Properties predicted by machine learning.

Crystal & Functional & Remark & Result \\
\hline
In0.3125Ga0.6875P/In0.6875Al0.3125As0.5625P0.4375 on GaAs0.75Sb0.25(001) & ML-HSE06 + SOC & this method failed a lab check & VBO (In0.3125Ga0.6875P relative to In0.6875Al0.3125As0.5625P0.4375) 0.0 eV \\
Al0.8125Ga0.1875Sb/Al0.9375Ga0.0625P0.625Sb0.375 on a (110) InP substrate & ML-HSE06 + SOC & this method failed a lab check & VBO (Al0.8125Ga0.1875Sb relative to Al0.9375Ga0.0625P0.625Sb0.375) 0.7 eV \\